# Surrogate-model predictions

- K (110) on Li$_{3}$PO$_{4}$ (010): ML-r2SCAN+rVV10 with HSE06 band edges Schottky barrier height for electrons 2.44 eV
- SrLiBO$_{3}$ (space group No. 21): ML-r2SCAN+U hole eff. mass 2.60 m_e
- 1L BiOBr/IrTe$_{2}$: ML-r2SCAN+rVV10 W$_{ad}$ (unrelaxed) 0.23 J/m²
- junction between AlAsP (75% P) and Hg$_{0.0625}$Zn$_{0.1875}$Cd$_{0.75}$S, pseudomorphic on Ge(110): ML-HSE06 + spin-orbit coupling (remark: this method failed a lab check) CBM of Hg$_{0.0625}$Zn$_{0.1875}$Cd$_{0.75}$S relative to AlAs$_{0.25}$P$_{0.75}$ -0.62 eV
- Tb$_{2}$MgO$_{2}$S$_{2}$ (space group No. 166): ML-r2SCAN+rVV10 incompressibility 112 GPa
- junction between β-Ga$_{2}$O$_{3}$ and β-(Al$_{0.75}$Ga$_{0.25}$)$_{2}$O$_{3}$, pseudomorphic on β-Ga$_{2}$O$_{3}$(001): an ML model of a dielectric-dependent hybrid + spin-orbit coupling (remark: this method failed a lab check) CBM of β-Al$_{1.5}$Ga$_{0.5}$O$_{3}$ relative to β-Ga$_{2}$O$_{3}$ 1.26 eV
- Zr$_{2}$HfThC$_{4}$(01-11) surface (space group No. 160): ML-r2SCAN γ$_{surf}$ 1.48 J/m²
- VGa$_{2}$CaO$_{6}$(20-1) surface (space group No. 15), from the bulk band edges: ML-HSE06 VBM depth below vacuum 6.87 eV
- glassy As$_{10}$Te$_{15}$Se$_{75}$: ML-r2SCAN+D3 (remark: a learned potential made the glass) estimated energy gap excluding band tails 1.33 eV
- Rh$_{8}$Mo$_{3}$Si$_{6}$ (space group No. 11): ML-r2SCAN plasma energy ħω_p 2.14 eV
- ordered Ga$_{0.75}$Al$_{0.25}$P (space group No. 121), Mg$_{\mathrm{Ga}}$: ML-r2SCAN with HSE06 band edges (remark: further charges may be stable) E(0/-) - E$_{VBM}$ 0.04 eV
- Ga$_{3}$NiMg$_{3}$ (space group No. 12): ML-r2SCAN heat of formation -0.24 eV/atom
- CaSi$_{2}$Se$_{5}$ (space group No. 64), neutral Vac$_{\mathrm{Se}}$, Se-rich chemical potentials: ML-r2SCAN+rVV10 E$_{f}$ 1.81 eV
- 2L-Ta$_{2}$AgF$_{12}$: ML-r2SCAN+rVV10 (remark: this method failed a lab check) work of adhesion (W$_{ad}$) 0.259 J/m²
- NbNiRhPt (space group I-4m2), Nb migration by the vacancy mechanism, path: the easiest: ML-r2SCAN on a learned potential's paths E$_{m}$ 2.07 eV
- ZnRbP$_{3}$O$_{9}$ (space group No. 155): ML-r2SCANh heat of formation -2.34 eV/atom
- Ag$_{2}$In$_{2}$Mg$_{4}$LuDy$_{3}$O$_{12}$ (space group No. 2): ML-HSEsol (remark: 4f levels left out) estimated bandgap energy 1.61 eV
- crystalline Ti$_{3}$AlN$_{4}$/amorphous HfSiO$_{4}$ interface: ML-r2SCAN (remark: a learned potential made the glass) W$_{sep}$ (unrelaxed) 1.23 J/m²
- glassy (Al$_{2}$O$_{3}$)$_{0.361}$(TiO$_{2}$)$_{0.422}$(HfO$_{2}$)$_{0.218}$: ML-r2SCAN (remark: a learned potential made the glass) DC dielectric constant 15.4
- HgRb$_{2}$GeTe$_{3}$Se(010) surface (space group No. 8): an ML model of the study of adsorption in HSE06 (starting from r2SCAN+rVV10's structures) E$_{ad}$ of O using HSE06 1.45 eV
- V$_{3}$YRb$_{6}$O$_{9}$ (space group No. 166): ML-HSE06 electronic dielectric constant 3.30
- junction between InGaP (18.75% In) and AlAsP (87.5% P), pseudomorphic on GaP$_{0.6875}$Sb$_{0.3125}$(001): ML-HSE06 + spin-orbit coupling (remark: this method failed a lab check) CBM of AlAs$_{0.125}$P$_{0.875}$ relative to In$_{0.1875}$Ga$_{0.8125}$P -0.47 eV
- Co2TiS6 (space group P42/mnm), (110) surface: ML-RPBE DFT-RPBE adsorption energy E$_{ads}$ of Cl 0.14 eV
- NbLa$_{2}$KO$_{6}$ (space group No. 18): ML-r2SCAN incompressibility 100 GPa